In<sub>2</sub>Te<sub>2</sub>Se (Imm2), temp. 300 K by ML-r²SCAN+rVV10 -> phonon thermal conductivity of the isotopically pure crystal 2.5 W/m·K
Zn<sub>5</sub>Y (P6/mmm) by ML-r²SCAN -> bulk modulus K 93 GPa